Please note that all values here are machine-learned estimates of the indicated method's results, not actual calculations or measurements. Some random noise has been added.

Method: ML-predicted HSE06; property: neutral-pair binding energy (positive when the pair is more stable than its separate neutral parts); structure: vanadium at an interstitial site immediately neighbouring the Bi_S substitutional defect in MoS2 (P63/mmc); value: 1.19 eV.
Based on ML-predicted HSE06, the defect-pair binding energy for AlAs (F-43m) containing a single Ni atom replacing Al and one Mo atom in an interstitial position as nearest neighbours (remark: all defects neutral) is estimated at about 2.3 eV.
In the case of the In-on-Si substitution next to C at a site normally held by Si in Si (Fd-3m), the neutral-state binding energy from ML-predicted HSE06 is 0.8 eV.
With exchange and correlation described by ML-predicted r2SCAN, the interfacial dopant segregation energy for the Pd (fcc)/Si(110) heterointerface hosting one Sc atom in an interstitial position (remark: an idealized interface) is -2.4 eV.
For the vacancy-dopant cluster ZnSb2V in Si (Fd-3m), ML-predicted HSE06 gives the total binding energy (neutral cluster relative to all its separate neutral parts, positive if bound) as about 5.4 eV.
System: the 1NN complex of a single Al interstitial with Mo occupying one Si site in Si; functional: ML-predicted HSE06; pair binding energy (neutral charge states, negative if unbound): 2.5 eV.
The ML-predicted r2SCAN+rVV10 number for the work of separation of In(101) in contact with Sr-ended SrMoO3(001) (cubic perovskite structure) across an interface containing an amount of Al equivalent to 0.38 ML (remark: this method has passed no lab check, and failed one on pairs that react) is 1.59 J/m².
The ML-predicted HSE06 data give the pair binding energy for the Mn_i defect and a single Cr atom replacing La on neighbouring sites in LaAlO3 (R-3c) (remark: all defects neutral) as 4.6 eV.
For reference, the ML-predicted r2SCAN segregation energy (minimum dopant energy over interface sites minus its energy within the semiconductor) for the H interstitial at the buried interface of YGa2-covered Si(001) (remark: an idealized interface) is -1.25 eV.
We consider a defect pair in germanium with Re on the Ge sublattice next to a single Bi atom replacing Ge, for which the ML-predicted HSE06 pair binding energy (energy of the isolated neutral defects minus that of the neutral pair) is 0.8 eV.
ML-predicted r2SCAN+rVV10 predicts the film-substrate work of separation (including relaxation, with the impurity remaining on the surface where it is more stable) for the Co(0001)/tetragonal zirconia-type ZrO2(101) stack with F at 11.0 atoms per nm² between the layers (remark: this method failed a lab check: a work of adhesion's change between two substrates) to be 1.3 J/m2.
In ML-predicted r2SCAN+rVV10, the impurity-modified work of separation associated with the In(101)/C-ended W2C(110) (ζ-Fe2N structure) interface with 7.5 atoms/nm² of P (remark: this method has passed no lab check, and failed one on pairs that react) is 1.4 J/m2.
Density functional theory with ML-predicted HSE06 puts the defect binding energy (pair and separate parts all uncharged, positive means bound) for a defect pair in SiGe, ordered as zinc blende (the real alloy is random) with the Bi_Ge substitutional defect next to one Ag atom in place of a host Ge atom at about 1.14 eV.
With ML-predicted r2SCAN, the interfacial dopant segregation energy for Bi substituting for Si located at the Si(110)/ScRh3 (relaxed from COD 2310176) boundary (remark: an idealized interface) is about -1.6 eV.
